Within ML-r²SCAN+rVV10 with HSE06 band edges, As vacancy in Ba3As14 in P21/c (remark: further charges may be stable) is found to have a charge-state transition level (0/-) referenced to the VBM of 0.92 eV.